Task: estimate the ML-HSEsol result for Sr$_{3}$SO$_{6}$ [R$\bar{3}$].
Answer: high-frequency dielectric constant ε$_{∞}$ 3.01

Q: What does ML-r²SCAN give for CaInAlSe$_{4}$ [P4/nbm]?
A: The high-frequency dielectric constant ε$_{∞}$ (r2SCAN) is 6.04.

Q: What does ML-HSE06 give for AcBr3 [P63/m]?
A: The high-frequency dielectric constant ε$_{∞}$ is 3.72.

Q: What does ML-r²SCAN give for Sr$_{3}$ZnIn$_{8}$Se$_{8}$S$_{8}$ [P2/m]?
A: The high-frequency dielectric constant ε$_{∞}$ (r2SCAN) is 6.85.